Estimates for ideal, clean interfaces

TaTe2(20-1) [C2/m] on top of ZrS(001) [P4/nmm] by ML-predicted r2SCAN+rVV10 -> work of separation 0.52 J/m²
CdTe(110) [F-43m] on top of TbVO4(100) [I4_1/amd] by ML-predicted r2SCAN+rVV10 -> work of separation 0.48 J/m²
K2HgO2(001) [I4/mmm] on top of CaO(100) [Fm-3m] by ML-predicted r2SCAN+rVV10 -> work of separation 0.32 J/m²
Ga2O3(100) [C2/m] on top of MoO3(100) [Pnma] by ML-predicted r2SCAN+rVV10 -> work of separation 0.19 J/m²
Immm Rb2PtS2(011) on P-3m1 SrMg2N2(10-11) by ML-predicted r2SCAN+rVV10 -> work of separation 0.48 J/m²
NiSb2(110) [Pnnm] on top of Cu(110) [Fm-3m] by ML-predicted r2SCAN+rVV10 -> work of separation 2.54 J/m²
RuAl(110) on top of SrF2(111) by ML-predicted r2SCAN+rVV10 (remark: this method failed a lab check: a work of adhesion's change between two substrates) -> work of separation 0.49 J/m²
NiB(111) [Cmcm] on top of In(101) [I4/mmm] by ML-predicted r2SCAN+rVV10 -> work of separation 1.63 J/m²
Pca21 HfO2(100) on I4/mmm Ca4As2O(001) by ML-predicted r2SCAN+rVV10 -> work of separation 0.93 J/m²
AuSn4(010) [Ccce] on top of GeS(100) [Pnma] by ML-predicted r2SCAN+rVV10 (remark: this method failed a lab check: work of separation) -> work of separation 0.43 J/m²
Nb5Si3(110) [I4/mcm] on top of Li(100) [Im-3m] by ML-predicted r2SCAN+rVV10 -> work of separation 2.34 J/m²
Zr3Ge(100) [P4_2/n] on top of NbRh3(100) [Pm-3m] by ML-predicted r2SCAN+rVV10 -> work of separation 4.58 J/m²
CuInTe2(110) [I-42d] on top of RbTbS2(10-14) [R-3m] by ML-predicted r2SCAN+rVV10 -> work of separation 0.45 J/m²
Ag3Sn(001) [Pmmn] on top of ZrC(100) [Fm-3m] by ML-predicted r2SCAN+rVV10 -> work of separation 1.61 J/m²
CoO(100) [Fm-3m] on top of ZnCl2(100) [Pna2_1] by ML-predicted r2SCAN+rVV10 -> work of separation 0.79 J/m²
R-3m NaInSe2(01-12) on Pnnm Bi2O2S(021) by ML-predicted r2SCAN+rVV10 -> work of separation 0.4 J/m²
Pd3S(111) [Cmcm] on top of Be2C(111) [Fm-3m] by ML-predicted r2SCAN+rVV10 (remark: this method failed a lab check: work of separation) -> work of separation 2.32 J/m²
Fe(110) [Im-3m] on top of SrF2(111) [Fm-3m] by ML-predicted r2SCAN+rVV10 (remark: this method failed a lab check: work of separation) -> work of separation 0.54 J/m²
Cu(100) [Fm-3m] on top of Th(111) [Fm-3m] by ML-predicted r2SCAN+rVV10 -> work of separation 3.02 J/m²
Zn(0001) on top of C49-type TiSi2(010) by ML-predicted r2SCAN+rVV10 (remark: this method has passed no lab check, and failed one on pairs that react) -> work of separation 1.68 J/m²
NbIr(101) [P4/mmm] on top of Sr4As2O(001) [I4/mmm] by ML-predicted r2SCAN+rVV10 (remark: this method failed a lab check: work of separation) -> work of separation 1.82 J/m²
InSe(0001) [P6_3/mmc] on top of YTaO4(010) [P2/c] by ML-predicted r2SCAN+rVV10 -> work of separation 0.32 J/m²
Pt2Ge(11-21) [P-62m] on top of LaPd3(111) [Pm-3m] by ML-predicted r2SCAN+rVV10 -> work of separation 2.92 J/m²
AuSn4(010) [Ccce] on top of VN(100) [Fm-3m] by ML-predicted r2SCAN+rVV10 -> work of separation 0.93 J/m²